ML-HSE gives monoclinic RaScCrO4 (P2_1, #4) a predicted band gap of 4.22 eV. ML-HSE predicts that tetragonal Tb4Al12Hg4P12Se3S2 (P4mm, #99) (remark: 4f levels left out) has a predicted band gap of 0.29 eV. ML-HSE gives monoclinic ThS2Cl2 (C2/m, #12) a predicted band gap of 3.02 eV. ML-DD-RSH-CAM with spin-orbit coupling gives tetragonal Rb2CdO2 (I4/mmm, #139) a predicted band gap of 5.08 eV. ML-HSE predicts that monoclinic La4GeTe2Se (P2/m, #10) has a predicted band gap of 0.00 eV. ML-DD-r2SCANH with spin-orbit coupling predicts that monoclinic NaLiPdO2 (Pm, #6) has a predicted band gap of 3.55 eV. ML-HSE predicts that tetragonal Rb2KZrSeClF4 (P4mm, #99) has a predicted band gap of 4.81 eV. ML-HSE06+D3 gives orthorhombic (CO2)8Ag(PF6)7F6 (Cmmm, #65) a predicted band gap of 4.86 eV. ML-G0W0 with spin-orbit coupling predicts that tetragonal tellurium(VI) oxide (P4/nmm, #129) has a predicted band gap of 2.66 eV. ML-HSE gives tetragonal LiGa7Sb4As2Te2 (I-4m2, #119) a predicted band gap of 0.91 eV. ML-HSE predicts that cubic Cs3AgPt2S2 (P2_13, #198) has a predicted band gap of 2.11 eV. ML-HSE predicts that tetragonal HgZnSn2P4 (I-4, #82) has a predicted band gap of 1.02 eV.